single-layer PtS$_2$ in contact with Ni(100)
functional: ML-r2SCAN+rVV10
rigid work of separation: 2.09 J/m²